Compound, Space group, Case, Functional, Remark, Result
NbV₂Se₄S₂, #156, -, ML-r2SCAN+rVV10, -, shear modulus 25.6 GPa
BaMg₂Sb₂, #164, -, ML-r2SCAN+rVV10, -, compression modulus 41.0 GPa
Rb₃CuU₂Se₆, #12, -, ML-HSE06, -, estimated E_g 1.77 eV
Li3CuO3, P42/mnm, (201) surface, ML-r2SCAN, -, VBM depth below vacuum 4.80 eV
BiTlO₃(0 1 0) slab, #12, from the bulk band edges, ML-HSE06, -, VBM depth below vacuum 5.95 eV
amorphous As44Al15S21Te20, -, -, an ML model of a learned potential, -, ρ_mass 4.20 g/cm^3
Cu3SiO5, Pmn21, -, ML-r2SCANh, -, electronic part of the relative permittivity (ε_el) 4.03
IrO₂(110)–single-layer ZrS₂ interface, -, -, ML-r2SCAN+rVV10, -, unrelaxed interfacial cleavage energy 0.37 J/m2
a-Co₇₃Nb₁₄Hf₁₃, -, -, ML-r2SCAN, a learned potential made the glass; the modulus is about 15% above a fully relaxed glass's, Young's modulus of elasticity 146 GPa
CaZn₂, #214, -, ML-r2SCAN, -, electrical resistivity at 300 K 26.0 μΩ cm
NdNb₇O₁₉, #188, -, ML-r2SCAN, -, formation energy from the elements -2.99 eV per atom
AuPb2 on InAlP2(110), -, -, ML-r2SCAN, -, interface energy 0.69 J/m2
Ir₉Ga₈Sb₂, #2, -, ML-r2SCAN, -, compression modulus 168 GPa
two-layer PdPt₂, -, -, ML-r2SCAN+rVV10, this method failed a lab check, work of adhesion (W_ad) 0.477 J/m2
Ag17NiAl11, Cm, -, ML-r2SCAN, -, formation energy from the elements -0.07 eV per atom
MnCoGa, #224, -, "ML-r2SCAN, quasi-harmonic to first order", -, average linear CTE at 300 K (r2SCAN) 13.4 10⁻⁶/K